Estimated by a model fitted to DFT

α-quartz SiO2, Ge on Si's site next to interstitial Si
functional: ML-predicted HSE06
remark: shallow levels aren't counted
ε(+1/0) − E_V: 4.44 eV